Surrogate-model predictions

crystal & theory & work of separation [J m⁻²] \\
\hline
LaOBr(001)/SrHfO$_3$(010) stack & surrogate r²SCAN+rVV10 & 0.5 \\
Pd$_2$Si(0001)/LiPd(10$\bar{1}$1) stack & surrogate r²SCAN+rVV10 & 2.6 \\